Estimates, from a fitted model

For each compound: ML-estimated bandgap [eV]; ML-estimated bulk modulus [GPa]
GaTe0.43Se0.57: 1.74 33.3
La$_{0.03}$Bi$_{0.97}$ClO: 3.29 53
ZrN0.96I0.04Cl: 2.77 44.1
CoSO5: 1.90 37.7
Ge$_{0.2}$Si$_{0.8}$O$_{2}$: 7.33 45.6
Ga$_{0.08}$B$_{0.92}$As: 1.81 134
Ho(InS$_{2}$)$_{3}$: 1.19 72
Cu2Sn(AsS3)2: 1.40 35.1
CrAg$_{1.4875}$Na$_{0.2625}$Sb$_{5.75}$S$_{11}$: 1.12 35.3
Cs$_{2}$Cd$_{3}$S$_{4}$: 3.18 26.7
DyAg(PS3)2: 2.40 35.8
CsAlCl3 (I4/mmm): 4.47 17.9
BaZn(OH)$_{4}$·H$_{2}$O: 4.95 32.3
LuTbS$_{3}$: 2.25 80
Cs2PdF4Br2: 1.98 14.7
Sc$_{0.1}$In$_{1.9}$O$_{3}$: 3.60 178
Cd$_{0.1}$Be$_{0.9}$Te: 2.78 61
Cu$_{1.95}$Zn$_{1.1}$Sn$_{0.864}$Ge$_{0.096}$Se$_{4}$: 1.04 62
Ag$_{0.0881}$Cu$_{0.7929}$Ga$_{5.544}$Se$_{7.575}$ (P-42m): 1.77 46.1
Cu0.9Ca2.1InS4: 2.38 58
CsSb1.98As0.02S4: 2.02 19.2
Ba$_{2}$Y$_{0.4}$Er$_{0.6}$Br$_{7}$ (P2$_{1}$/c): 5.32 23.6
Mo$_{0.49}$W$_{0.51}$S$_{2}$: 2.01 55
KCu$_{2}$BBr$_{2}$O$_{3}$: 2.86 27.0
Na3Tm3Sn2S10: 2.36 39.9
Br0.05Cl2.95In: 4.89 14.4
SrLiP: 2.10 46.4
NdDy$_{3}$Se$_{6}$: 1.53 70
Tb2S4Ni: 1.20 79
KZn2GaO4 (potassium zinc gallium oxide): 3.73 96
La$_{2.97}$Nd$_{0.03}$AsO$_{5}$Br$_{2}$: 4.10 70
Si$_{0.3}$Sn$_{0.7}$: 0.47 57